# Estimates from a network trained on simulations

| compound | method | remark | electron barrier height [eV] |
|---|---|---|---|
| a-CuO/SiGe insulator-semiconductor interface | ML-r2SCAN with hybrid band edges | a learned potential made the glass; this method failed a lab check | 0.72 |
| a-Ga₀.₆Er₀.₄O₁.₅/GaN insulator-semiconductor interface | ML-r2SCAN with hybrid band edges | a learned potential made the glass; this method failed a lab check; 4f levels left out | 0.82 |
| a-N₀.₆Zr₀.₄O₂.₃/GaN insulator-semiconductor interface | ML-r2SCAN with hybrid band edges | a learned potential made the glass; this method failed a lab check | 1.82 |
| a-La₀.₆Hf₀.₄O₁.₇/1L-MoS₂ insulator-semiconductor interface | ML-r2SCAN with hybrid band edges | a learned potential made the glass; this method failed a lab check | 3.55 |